These calculated values have been blurred a little, so none is exact.

In approximate r2SCAN, the transition level (+1/+5) above E<sub>v</sub> associated with a defect pair of a substitutional Ga impurity at the Al site and a substitutional C impurity at the N site in 2H-AlN (remark: C_N–Ga_Al(+5) may not be converged) is -0.65 eV.
System: a defect pair of an O vacancy and a substitutional Zn impurity at the Sn site in rutile SnO<sub>2</sub>; functional: approximate HSE06; donor level (0/+1) below E<sub>c</sub>: 2.14 eV.
This section concerns the 2D heterostructure PdS<sub>2</sub>/ZrSeS (remark: this method failed a lab check: barrier for holes), whose valence-band edge of the bottom layer above that of the top layer in approximate r²SCAN+rVV10 with HSE06 band edges is 0.0 eV.
We consider interstitial Zn diffusion in rutile TiO<sub>2</sub> (P4<sub>2</sub>/mnm, 2+ charge state), for which the approximate r2SCAN 3D migration energy E<sub>m</sub> (upper bound) is about 0.94 eV.
